# ML estimates for possibly hypothetical materials

When the (12-1) surface of YN2 (space group P21/c) (from the bulk band edges) is calculated with ML-r2SCAN+rVV10, the ionization energy is 3.25 eV.

We ran ML-r2SCAN on a (100)-oriented surface of orthorhombic La<sub>2</sub>MnS<sub>5</sub>Sb (space group Ima2, No. 46) (from the bulk band edges) and found that its ionization energy is 5.04 eV.

When a (24-1)-oriented surface of monoclinic H<sub>10</sub>I<sub>2</sub>N<sub>4</sub>NiO<sub>2</sub>Si<sub>8</sub> (space group C2/c, No. 15) (from the bulk band edges) is calculated with ML-r2SCAN+rVV10, the ionization energy is 5.27 eV.

We ran ML-HSE06 on Cu2MgSiTe4 (101) (space group No. 121) (from the bulk band edges) and found that its ionization energy is 5.49 eV.

When the (010) surface of C16H16CaO5S (space group Cmc21) (from the bulk band edges) is calculated with ML-r2SCAN+rVV10, the ionization energy is 5.37 eV.

We ran ML-r2SCAN on a (001)-oriented surface of monoclinic OSe<sub>2</sub>Y<sub>2</sub> (space group P2<sub>1</sub>/c, No. 14) (from the bulk band edges) and found that its ionization energy is 6.09 eV.

We ran ML-HSE06 on a (001)-oriented surface of monoclinic PdS<sub>2</sub> (space group C2/c, No. 15) (from the bulk band edges) and found that its ionization energy is 5.92 eV.

When a (001)-oriented surface of orthorhombic N<sub>3</sub>Sr<sub>3</sub>V (space group Cmcm, No. 63) (from the bulk band edges) is calculated with ML-HSE06, the ionization energy is 3.42 eV.